# Output of a DFT surrogate (not first-principles results)

Sc3GeSe2 in Immm was studied in ML-r2SCAN, where its room-temperature resistivity equals 20.2 μΩ cm.
Within ML-r2SCAN, Ti2B2N in C2/c is found to have a room-temperature resistivity of 22.6 μΩ cm.
Within ML-r2SCAN, Mo3N4 in Pnnm is found to have a room-temperature resistivity of 49 μΩ cm.
Within ML-r2SCAN, Hf8Ti18Ge9C10 in P-31c is found to have a room-temperature resistivity of 64 μΩ cm.
WPt6In in P4/mmm was studied in ML-r2SCAN, where its room-temperature resistivity equals 42.3 μΩ cm.
MgCu3 in I4/mmm was studied in ML-PBEsol, where its room-temperature resistivity equals 3.02 μΩ cm.
Within ML-r2SCAN, HfTa3N2 in Amm2 is found to have a room-temperature resistivity of 29.8 μΩ cm.
GdPdIn in P-62m was studied in ML-r2SCAN, where its room-temperature resistivity equals 56 μΩ cm.
NiRu in P4/mmm was studied in ML-r2SCAN, where its room-temperature resistivity equals 11.5 μΩ cm.
Within ML-r2SCAN, Hf3ScInRu9Rh2 in Amm2 is found to have a room-temperature resistivity of 56 μΩ cm.
MnSc3Se6 in R3 was studied in ML-r2SCAN, where its room-temperature resistivity equals 124 μΩ cm.
Within ML-r2SCAN, Y4GeN3 in P63/mmc is found to have a room-temperature resistivity of 38.9 μΩ cm.